Neural-network predictions for materials that may not exist

ML-r2SCAN+rVV10 run on InAsSeS2 in Pnma finished: compression modulus = 31.1 GPa
ML-DFT (r2SCAN) run on ordered Bi2Se2.5S0.5 in Cm finished: high-frequency dielectric constant = 15.4
ML-r2SCAN with HSE06 band edges run on AgAlSeS in Cc, Sr on Ag's site (remark: further charges may be stable) finished: (0/1+) defect level above the top of the valence band = 2.64 eV
ML-r2SCAN+U run on Rb2NaNiF6 in I4/mmm finished: E_f = -2.67 eV atom⁻¹
ML-DFT (r2SCAN) run on Co3Ga2Ge2 in R-3m, (10-17) surface finished: electron work function = 4.67 eV
ML-r2SCAN+rVV10 run on La4O4NI in P-3m1 finished: predicted VBM–CBM gap = 2.07 eV
ML-hybrid DFT (HSE06) run on BiTl3S6 in P21/m finished: predicted VBM–CBM gap = 1.18 eV
ML-r2SCAN+rVV10 with HSE06 band edges run on FeNi3(111) (Pm-3m) contact to LaOS(201) (Cmce) (remark: this method failed a lab check) finished: n-SBH = 1.55 eV
ML-r2SCAN+U run on Ba2TiMoO6 in P1 finished: electron effective mass = 1.27 m_0
ML-hybrid DFT (HSE06) run on Sr(NH3)2Br2 in C2/m finished: predicted VBM–CBM gap = 5.58 eV
ML-r2SCAN with HSE06's shift run on In–Ge–Te–S glass (30 at.% In, 14 at.% Ge, 35 at.% Te and 21 at.% S) (remark: a learned potential made the glass; this method failed a lab check) finished: predicted E_Tauc = 0.79 eV
ML-r2SCAN+rVV10 with HSE06 band edges run on In4Sn3O12(001) (P-1)/AlGaN2(100) (Pmc2_1) [wurtzite (11-20)] finished: valence band discontinuity ΔE_v (positive if higher in In4Sn3O12) = -1.17 eV
ML-DFT (PBEsol) run on Zr5Sc28Nb8C32(2 0 1) slab in C2 finished: surface energy = 1.81 J m⁻²
ML-r2SCAN+rVV10 with HSE06 band edges run on Cu6Sn5(100) (C2/c) contact to lanthanum lutetium oxide (001) (Pnma) (remark: this method failed a lab check) finished: n-SBH = 3.36 eV
ML-hybrid DFT (HSE06) run on MgSnS3 in R-3 finished: static k value = 12.9
an ML model of a dielectric-dependent hybrid with spin–orbit coupling run on interface of BaZrxTi1−xO3 (x = 0.25) with SrZrxHf1−xO3 (x = 0.75), strained to KNbO3 (001) (remark: this method failed a lab check) finished: conduction band discontinuity ΔE_c (positive if higher in SrZr0.75Hf0.25O3) = 2.04 eV
ML-DFT (r2SCAN) run on ErAs on CdS(000-1) finished: interfacial energy per unit area (γ_int) = -0.86 J m⁻²
ML-DFT (r2SCAN) run on ordered Ba0.2Ca0.8O in Pccn finished: compression modulus = 99 GPa
ML-r2SCAN+rVV10 run on BTiLaOx glass (B:Ti:La = 60:29:11) (remark: a learned potential made the glass) finished: elastic modulus = 68 GPa
an ML model of a learned potential run on amorphous Sb43Y38Ta19 oxynitride with 10% N finished: density (d) = 5.65 g/cm^3
ML-DFT (r2SCAN) run on Fe7PdN2 in Fm-3m finished: plasma frequency ω_p = 2.92 eV
ML-HSE06 with spin–orbit coupling run on InAs0.1875P0.8125/In0.25Al0.75As0.1875Sb0.8125 on InP(001) (remark: this method failed a lab check) finished: conduction band discontinuity ΔE_c (positive if higher in In0.25Al0.75As0.1875Sb0.8125) = 0.69 eV
ML-r2SCAN+rVV10 with HSE06 band edges run on R-3c Ti2O3(0001) on F-43m BAs(110) (remark: this method failed a lab check) finished: n-SBH = 1.30 eV
ML-r2SCAN+rVV10 with HSE06 band edges run on calcium metaniobate (010) (Pbcn)/silicon(100) (Fd-3m) finished: valence band discontinuity ΔE_v (positive if higher in CaNb2O6) = -4.12 eV